Properties predicted by machine learning for real and hypothetical materials.

We ran ML-r2SCAN on Ba4ZnAl3 (Pmm2, #25) and found that its imaginary part of the interband dielectric function at 0.75 eV is 23.0.
When Ba2NiPt3Sb4 (P-4m2) is calculated with ML-r2SCAN, the imaginary part of the interband dielectric function at 0.75 eV is 32.8.
We ran ML-r2SCAN on Ca3Pt2Be2Sb4 (P-3m1) and found that its imaginary part of the interband dielectric function at 0.75 eV is 8.7.
When YMgCu17 (R3m, #160) is calculated with ML-r2SCAN, the imaginary part of the interband dielectric function at 0.75 eV is 76.
We ran ML-r2SCAN on Hf2Pd2Ga3 (C2/m) and found that its imaginary part of the interband dielectric function at 0.75 eV is 41.3.
When Sr3Ga8Au3 (Immm, #71) is calculated with ML-r2SCAN, the imaginary part of the interband dielectric function at 0.75 eV is 46.3.
We ran ML-r2SCAN+U on BLaNiAs4 (P-3m1, #164) and found that its imaginary part of the interband dielectric function at 0.75 eV is 29.2.
When Ru3Ge (Pm-3m) is calculated with ML-r2SCAN, the imaginary part of the interband dielectric function at 0.75 eV is 58.